HgCdTe$_{2}$ (Pbcn, no. 60); ML-r²SCAN+rVV10; estimated electronic band gap: 1.18 eV
TbMg(SO4)(OH)3 (Pnma); ML-r²SCAN; hole effective mass m$_{h}$*: 5.7 mₑ
Ga(010) on YF3(001) (β-YF3 structure); ML-r²SCAN+rVV10 with HSE06 band edges; n-type barrier height: 4.17 eV
amorphous ZnO-doped HfO$_{2}$ (20 mol% ZnO); ML-r²SCAN+rVV10 (remark: a learned potential made the glass); density: 9.01 g/cm³
Zr$_{3}$MoC$_{4}$ (Pm-3m, no. 221); ML-r²SCAN; bulk modulus B$_{0}$: 256 GPa
rhombohedral KLaTe$_{2}$ (01-12)/hexagonal WS$_{2}$ (0001); ML-r²SCAN+rVV10 (remark: this method failed a lab check); work of separation: 0.22 J m-2
RbCaAuO$_{2}$ (Cmme, no. 67); ML-r²SCAN+rVV10; electron effective mass m*: 0.74 mₑ
Nd6Y6Ga2Ag6Pt3 (I4/mmm); ML-r²SCAN; bulk modulus B$_{0}$: 70 GPa
NbPt$_{4}$Co$_{2}$ (P4$_{2}$/mnm, no. 136); ML-r²SCAN; bulk modulus B$_{0}$: 240 GPa
Li$_{2}$Te$_{3}$ (Cmc2$_{1}$, no. 36); ML-HSE06+D3; estimated electronic band gap: 0.76 eV
Sr$_{2}$Au$_{3}$Zn$_{5}$ (Cmc2$_{1}$, no. 36); ML-r²SCAN; modulus of rigidity (G): 18.1 GPa
Li$_{12}$Mg$_{3}$Th$_{6}$N$_{14}$ (P-3, no. 147); ML-r²SCAN; ΔE$_{f}$: -1.16 eV/atom
Mg$_{8}$Cd$_{4}$Zn$_{4}$TeS$_{15}$ (3 1 -1) surface (Cm, no. 8); ML-r²SCAN+rVV10; valence band maximum below the vacuum level: 6.15 eV
Be$_{4}$WO$_{7}$ (F-43m, no. 216); ML-r²SCAN; electronic dielectric permittivity ε$_{el}$ (r2SCAN meta-GGA): 3.93
InAs/ZnSe$_{0.125}$Te$_{0.875}$ interface, strained to GaSb (001); ML-HSE06+SOC (remark: this method failed a lab check); CBO (second layer − the first layer): 1.39 eV
Mg$_{3}$GeSb$_{4}$(BF$_{4}$)$_{4}$F$_{18}$ (R3, no. 146); ML-r²SCAN+rVV10; electron effective mass m*: 3.0 mₑ